Approximate values from a learned model for materials that may not exist (not first-principles results).

ML-DFT-r2SCAN run on hexagonal Rh2NbAl (11-23) surface [P63/mmc] finished: γ_surf = 2.26 J/m^2
ML-DFT-r2SCAN run on monoclinic Pd4AgSn [C2/m] finished: ωp = 6.04 eV
ML-DFT-r2SCAN run on cubic SnSb12O20 [I23], temperature: 300 K finished: lattice thermal conductivity without isotope scattering = 1.04 W/m-K
an ML model of a dielectric-dependent hybrid + SOC run on La0.5Bi0.5Al0.75Sc0.25O3/PbHfO3, pseudomorphic on KTaO3(001) (remark: this method failed a lab check) finished: valence-band offset (La0.5Bi0.5Al0.75Sc0.25O3 minus PbHfO3) = -0.45 eV
an ML model of the study of adsorption in HSE06 (starting from r2SCAN's structures) run on orthorhombic VRu6Ir5 (010) surface [Cmmm] finished: adsorption energy E_ads of OH calculated with the HSE06 hybrid functional = -0.25 eV
ML-r2SCAN+rVV10 run on Ga(010) in contact with bixbyite-type Y2O3(110) (remark: this method failed a lab check) finished: reversible work per unit area to separate the interface into two free surfaces = 1.07 J/m^2
ML-r2SCAN with HSE06 band edges run on RhSn/InGaP2(001) contact (remark: this method failed a lab check) finished: n-type Schottky barrier = 0.91 eV
ML-DFT-r2SCAN run on PdSi on GaP(001) finished: specific interfacial energy = 0.89 J/m^2
ML-r2SCAN+rVV10 run on amorphous Zr51C38H11 (ρ = 2.484 g/cm³) (remark: a learned potential made the glass) finished: Young's modulus (Y) = 174 GPa
ML-DFT-r2SCAN run on cubic LaPd4Sn12 [Im-3] finished: ωp = 3.27 eV
ML-DFT-r2SCAN run on rhombohedral Ir3Ga4 [R-3m] finished: predicted Eg = 0.00 eV
ML-r2SCAN+rVV10 on a learned potential's paths run on monoclinic AgZnGaS3 [Cm], silver diffusion via vacancies, ion charge: 1, path: the easiest finished: barrier height for migration = 0.67 eV